Machine-learning estimates, not calculations

ML-HSE predicts that diffusion of interstitial Ta in ordered ferroelectric Hf0.5Zr0.5O2 (charge state +3) has a migration barrier of 2.25 eV. ML-estimated r²SCAN gives diffusion of Te-site N via Te vacancies in zinc-blende cadmium(II) telluride (charge state +3) a migration barrier of 1.46 eV. ML-predicted HSE gives diffusion of P-site Cl via P vacancies in zinc-blende indium monophosphide (charge state +3) a migration barrier of 2.17 eV. estimated r²SCAN gives Ge migration by the vacancy mechanism in TiC (Fm-3m) (rock-salt, on C's site, paired with a vacancy of C) a migration barrier of 4.6 eV. ML-r²SCAN gives Fe migration by the interstitial mechanism in SnO2 (P42/mnm) (rutile, charge +4) a migration barrier of 1.37 eV. estimated r²SCAN predicts that diffusion of interstitial F in rutile titanium(IV) oxide (charge state -1) has a migration barrier of 0.71 eV. ML-estimated HSE predicts that diffusion of interstitial Hf in fluorite-type calcium difluoride (charge state +1) has a migration barrier of 2.01 eV. ML-predicted HSE predicts that diffusion of In-site Ni via In vacancies in bixbyite diindium trioxide (charge state -3) has a migration barrier of 1.99 eV. ML-predicted HSE predicts that diffusion of interstitial vanadium in bixbyite scandium sesquioxide (charge state +2) has a migration barrier of 2.28 eV. surrogate r²SCAN predicts that diffusion of Ti-site Bi via Ti vacancies in hcp titanium has a migration barrier of 0.74 eV. surrogate HSE gives B migration by the interstitial mechanism in HfO2 (Pca21) (polar orthorhombic, charge -3) a migration barrier of 1.41 eV. surrogate HSE predicts that diffusion of interstitial Co in 3C-carborundum (charge state 0) has a migration barrier of 1.88 eV. ML-predicted r²SCAN predicts that diffusion of interstitial Co in wurtzite aluminium nitride (charge state +2) has a migration barrier of 1.65 eV. surrogate r²SCAN gives diffusion of interstitial Si in zinc-blende boron monoarsenide (charge state +4) a migration barrier of 2.52 eV. ML-predicted r²SCAN gives diffusion of interstitial Ge in zinc-blende ZnS (charge state +2) a migration barrier of 0.85 eV. ML-estimated r²SCAN gives diffusion of interstitial Co in bixbyite yttrium sesquioxide (charge state -1) a migration barrier of 1.16 eV.